## magnesium telluride [P6$_{3}$/mmc], Li substitutional on Mg
ML-r²SCAN+rVV10 with HSE06 band edges results
remark: further charges may be stable
trap level E$_{t}$ − E$_{v}$ (0/-): 0.02 eV

## Ba5CuAs3 [P63/mcm], As vacancy
ML-r²SCAN+rVV10 with HSE06 band edges results
remark: further charges may be stable
trap level E$_{t}$ − E$_{v}$ (0/-): 0.98 eV

## In$_{2}$SrP$_{2}$ [P6$_{3}$/mmc], Ge substitutional on P
ML-r²SCAN with HSE06 band edges results
remark: further charges may be stable
trap level E$_{t}$ − E$_{v}$ (0/-): 0.01 eV

## dizinc titanate [P4$_{3}$22], N substitutional on O
ML-HSE06 results
remark: further charges may be stable
trap level E$_{t}$ − E$_{v}$ (0/-): 1.46 eV

## MgAs$_{2}$ [I4$_{1}$22], Ge substitutional on As
ML-r²SCAN with HSE06 band edges results
remark: further charges may be stable
trap level E$_{t}$ − E$_{v}$ (0/-): 0.58 eV

## Ba$_{3}$P$_{6}$O$_{6}$N$_{8}$ [P$\bar{3}$], Ge substitutional on N
ML-r²SCAN with HSE06 band edges results
remark: further charges may be stable
trap level E$_{t}$ − E$_{v}$ (0/-): 2.83 eV

## ZnCu$_{2}$SiTeS$_{3}$ [Cm], Ni substitutional on Zn
ML-DD-RSH-CAM results
remark: further charges may be stable
trap level E$_{t}$ − E$_{v}$ (0/-): 1.47 eV

## dizinc stannate [Cmmm], Al substitutional on Sn
ML-HSE06 results
remark: further charges may be stable
trap level E$_{t}$ − E$_{v}$ (0/-): 0.74 eV

## MgK$_{2}$H$_{4}$ [I4/mmm], Pm substitutional on K
ML-HSE06 results
remark: further charges may be stable; 4f levels left out
trap level E$_{t}$ − E$_{v}$ (0/-): 4.55 eV

## In$_{2}$Ca$_{3}$P$_{4}$ [C2/c], Na substitutional on Ca
ML-HSE06 results
remark: further charges may be stable
trap level E$_{t}$ − E$_{v}$ (0/-): 0.00 eV

## palladium(IV) fluoride [Fdd2], O substitutional on F
ML-HSE06 results
remark: further charges may be stable
trap level E$_{t}$ − E$_{v}$ (0/-): 2.67 eV

## yttrium selenide fluoride [P2$_{1}$/m], Eu substitutional on Y
ML-r²SCAN with HSE06 band edges results
remark: further charges may be stable
trap level E$_{t}$ − E$_{v}$ (0/-): 1.43 eV

## ZnBaAsF [P4/nmm], S substitutional on F
ML-HSE06 results
remark: further charges may be stable
trap level E$_{t}$ − E$_{v}$ (0/-): 0.15 eV

## W$_{3}$MgS$_{4}$ [P$\bar{1}$], vacancy on the S sublattice
ML-HSE06 results
remark: further charges may be stable
trap level E$_{t}$ − E$_{v}$ (0/-): 1.51 eV

## ScBiTe$_{3}$ [R3m], As substitutional on Bi
ML-r²SCAN+rVV10 with HSE06 band edges results
remark: further charges may be stable
trap level E$_{t}$ − E$_{v}$ (0/-): 0.85 eV

## Al$_{2}$Cs$_{2}$TeS$_{3}$ [C2], P substitutional on S
ML-r²SCAN with HSE06 band edges results
remark: further charges may be stable
trap level E$_{t}$ − E$_{v}$ (0/-): 1.55 eV

## zirconium(IV) silicate [I4$_{1}$/a], Nb substitutional on Zr
ML-DD-RSH-CAM results
remark: further charges may be stable
trap level E$_{t}$ − E$_{v}$ (0/-): 6.25 eV

## AlGa$_{7}$Cu$_{8}$O$_{16}$ [C2/m], Cr substitutional on Al
ML-r²SCAN with HSE06 band edges results
remark: further charges may be stable
trap level E$_{t}$ − E$_{v}$ (0/-): 2.63 eV

## MgScPO [R$\bar{3}$m], Cl substitutional on O
ML-DD-RSH-CAM results
remark: further charges may be stable
trap level E$_{t}$ − E$_{v}$ (0/-): 1.69 eV

## dibarium germanate [P2$_{1}$/c], O self-interstitial
ML-DD-RSH-CAM results
remark: further charges may be stable
trap level E$_{t}$ − E$_{v}$ (0/-): 4.01 eV

## ZrS$_{2}$O$_{6}$ [Pa$\bar{3}$], vacancy on the O sublattice
ML-DD-RSH-CAM results
remark: further charges may be stable
trap level E$_{t}$ − E$_{v}$ (0/-): 6.02 eV

## tungsten(IV) sulfide [R3m], Ta substitutional on W
ML-DD-RSH-CAM results
remark: further charges may be stable
trap level E$_{t}$ − E$_{v}$ (0/-): 0.08 eV

## Zn$_{2}$GeSiP$_{4}$ [I$\bar{4}$], B substitutional on Si
ML-r²SCAN with HSE06 band edges results
remark: further charges may be stable
trap level E$_{t}$ − E$_{v}$ (0/-): 0.02 eV

## Ga$_{2}$AsP [R3m], C substitutional on As
ML-HSE06 results
remark: further charges may be stable
trap level E$_{t}$ − E$_{v}$ (0/-): 0.03 eV

## AgInGeSe4 [I-4], Mg on In's site
ML-r²SCAN+rVV10 with HSE06 band edges results
remark: further charges may be stable
trap level E$_{t}$ − E$_{v}$ (0/-): 0.15 eV

## InSbF6 [R-3], F vacancy
ML-DD-RSH-CAM results
remark: further charges may be stable
trap level E$_{t}$ − E$_{v}$ (0/-): 3.00 eV

## BaGa(LuO3)F2 [P63/m], O on F's site
ML-r²SCAN with HSE06 band edges results
remark: further charges may be stable
trap level E$_{t}$ − E$_{v}$ (0/-): 1.81 eV

## Ga$_{4}$GeSb$_{2}$Te [I$\bar{4}$2m], Ta substitutional on Sb
ML-HSE06 results
remark: further charges may be stable
trap level E$_{t}$ − E$_{v}$ (0/-): 0.26 eV

## ZnSb$_{2}$Se$_{4}$ [P4$_{2}$/mbc], Zn-on-Sb antisite
ML-r²SCAN with HSE06 band edges results
remark: further charges may be stable
trap level E$_{t}$ − E$_{v}$ (0/-): 0.22 eV

## PuRh$_{2}$Li$_{3}$S$_{6}$ [C2/m], vacancy on the Li sublattice
ML-DD-RSH-CAM results
remark: further charges may be stable
trap level E$_{t}$ − E$_{v}$ (0/-): 0.33 eV

## La2O2Se [P-3m1], O vacancy
ML-HSE06 results
remark: further charges may be stable
trap level E$_{t}$ − E$_{v}$ (0/-): 3.12 eV

## silicon(IV) sulfide [I$\bar{4}$2d], Al substitutional on Si
ML-r²SCAN with HSE06 band edges results
remark: further charges may be stable
trap level E$_{t}$ − E$_{v}$ (0/-): 0.92 eV